Machine-learning estimates, not calculations

Calculations on Na(111) [Im-3m]/HoHg(111) [Pm-3m] with ML-predicted r2SCAN+rVV10 yield an ideal work of separation (W_sep) of 1.15 J m-2.
With ML-predicted r2SCAN+rVV10, we obtain for the LaB₆(111)–Pb(111) interface (remark: this method has passed no lab check, and failed one on pairs that react) a separation work of 0.81 J m-2.
Calculations on Na₄OI₂(001) [I4/mmm]/SnF₄(001) [I4/mmm] with ML-predicted r2SCAN+rVV10 yield an ideal work of separation (W_sep) of 0.2 J m-2.
Calculations on ErMg(110) [Pm-3m]/Pt(100) [Fm-3m] with ML-predicted r2SCAN+rVV10 yield an ideal work of separation (W_sep) of 5.16 J m-2.
With ML-predicted r2SCAN+rVV10, we obtain for In(110) [I4/mmm]/BiPO₄(10-10) [P3₁21] (remark: this method failed a lab check: work of separation) an ideal work of separation (W_sep) of 0.57 J m-2.
With ML-predicted r2SCAN+rVV10, we obtain for V₂B₃(010) [Cmcm]/ZnIn₂Te₄(100) [I-4] (remark: this method failed a lab check: work of separation) an ideal work of separation (W_sep) of 1.74 J m-2.
With ML-predicted r2SCAN+rVV10, we obtain for I4/m Hf5Te4(110) on P21/c ZrO2(110) (remark: this method failed a lab check: work of separation) an ideal work of separation (W_sep) of 1.19 J m-2.
With ML-predicted r2SCAN+rVV10, we obtain for InTe(100) [Fm-3m]/YSb(100) [Fm-3m] an ideal work of separation (W_sep) of 0.97 J m-2.
With ML-predicted r2SCAN+rVV10, we obtain for ZrRh₃(100) [Pm-3m]/Cu(110) [Fm-3m] an ideal work of separation (W_sep) of 3.58 J m-2.
With ML-predicted r2SCAN+rVV10, we obtain for Ti₂C(100) [Fd-3m]/InAs(100) [F-43m] (remark: this method failed a lab check: work of separation) an ideal work of separation (W_sep) of 2.78 J m-2.
With ML-predicted r2SCAN+rVV10, we obtain for AlTaO₄(010) [Pbcn]/SiO₂(101) [I-42d] an ideal work of separation (W_sep) of 2.57 J m-2.
With ML-predicted r2SCAN+rVV10, we obtain for P63/mcm Sc5Ge3(10-11) on Fm-3m PtIn2(111) an ideal work of separation (W_sep) of 1.95 J m-2.
With ML-predicted r2SCAN+rVV10, we obtain for TaO₂(110) [P4₂/mnm]/NbTe₄(100) [P4/mcc] an ideal work of separation (W_sep) of 0.65 J m-2.
Calculations on PrHg(110) [Pm-3m]/Bi₂Sn₂O₇(110) [Fd-3m] with ML-predicted r2SCAN+rVV10 (remark: this method failed a lab check: work of separation) yield an ideal work of separation (W_sep) of 2.66 J m-2.
With ML-predicted r2SCAN+rVV10, we obtain for PrCd(111) [Pm-3m]/ScB₂(10-11) [P6/mmm] an ideal work of separation (W_sep) of 2.15 J m-2.
With ML-predicted r2SCAN+rVV10, we obtain for CaBr₂(010) [Pnnm]/SiGe(110) [F-43m] an ideal work of separation (W_sep) of 0.63 J m-2.
With ML-predicted r2SCAN+rVV10, we obtain for the LiGaO₂(010)–Cd(0001) interface (remark: this method failed a lab check: a work of adhesion's change between two substrates) a separation work of 0.66 J m-2.
Calculations on Cu₃Ge(001) [Pmmn]/Sn(100) [I4₁/amd] with ML-predicted r2SCAN+rVV10 yield an ideal work of separation (W_sep) of 1.56 J m-2.
Calculations on Co(0001) on Sn-ended Ti2SnC(0001) (211 MAX structure) with ML-predicted r2SCAN+rVV10 (remark: this method has passed no lab check, and failed one on pairs that react) yield a separation work of 3.13 J m-2.
With ML-predicted r2SCAN+rVV10, we obtain for NdTe(100) [Fm-3m]/Ga₂O₃(0001) [R-3c] (remark: this method failed a lab check: work of separation) an ideal work of separation (W_sep) of 1.62 J m-2.
With ML-predicted r2SCAN+rVV10, we obtain for Cu₆Sn₅(001) [C2/c]/LaAlO₃(11-20) [R-3c] (remark: this method failed a lab check: work of separation) an ideal work of separation (W_sep) of 0.99 J m-2.
Calculations on BaBr₂(100) [Pnma]/Ca₂Ge(011) [Pnma] with ML-predicted r2SCAN+rVV10 yield an ideal work of separation (W_sep) of 0.54 J m-2.
Calculations on Ir(111) on BaWO4(001) (scheelite structure) with ML-predicted r2SCAN+rVV10 (remark: this method failed a lab check: a work of adhesion's change between two substrates) yield a separation work of 0.83 J m-2.
Calculations on MoO₂(100) [P2₁/c]/SrHg(111) [Pm-3m] with ML-predicted r2SCAN+rVV10 yield an ideal work of separation (W_sep) of 1.54 J m-2.
Calculations on NbRu(101) [P4/mmm]/GeO₂(01-11) [P3₁21] with ML-predicted r2SCAN+rVV10 (remark: this method failed a lab check: work of separation) yield an ideal work of separation (W_sep) of 3.31 J m-2.
Calculations on HfIr₃(111) [Pm-3m]/BaTiO₃(100) [P4mm] with ML-predicted r2SCAN+rVV10 (remark: this method failed a lab check: work of separation) yield an ideal work of separation (W_sep) of 2.08 J m-2.
With ML-predicted r2SCAN+rVV10, we obtain for P213 RuSi(110) on F-43m InSb(110) an ideal work of separation (W_sep) of 1.89 J m-2.
With ML-predicted r2SCAN+rVV10, we obtain for Pm-3m PrCd(100) on Fm-3m NiSi2(111) an ideal work of separation (W_sep) of 2.8 J m-2.
Calculations on C2/m TiO(20-1) on I4/mmm MoSi2(110) with ML-predicted r2SCAN+rVV10 yield an ideal work of separation (W_sep) of 2.74 J m-2.
With ML-predicted r2SCAN+rVV10, we obtain for GeSe(001) [Pnma]/CaHCl(001) [P4/nmm] an ideal work of separation (W_sep) of 0.25 J m-2.
With ML-predicted r2SCAN+rVV10, we obtain for P213 PdGa(100) on R-3m NaInS2(10-14) (remark: this method failed a lab check: work of separation) an ideal work of separation (W_sep) of 0.72 J m-2.
With ML-predicted r2SCAN+rVV10, we obtain for CoSi₂(111) [Fm-3m]/Sr₂Sn(001) [Pnma] (remark: this method failed a lab check: work of separation) an ideal work of separation (W_sep) of 1.63 J m-2.